{"formula": "Ga3PdO(001) surface", "sg": "No. 74", "xc": "ML-r2SCAN+rVV10", "vacuum work function [eV]": 4.88}
{"formula": "LaPdMg", "sg": "Pnma", "case": "(210) surface", "xc": "ML-r2SCAN meta-GGA", "vacuum work function [eV]": 3.18}
{"formula": "Y3SiC", "sg": "Pm-3m", "case": "(110) surface", "xc": "ML-r2SCAN meta-GGA", "vacuum work function [eV]": 2.52}
{"formula": "Sr3Cr8As9(011) surface", "sg": "No. 6", "xc": "ML-r2SCAN meta-GGA", "vacuum work function [eV]": 4.05}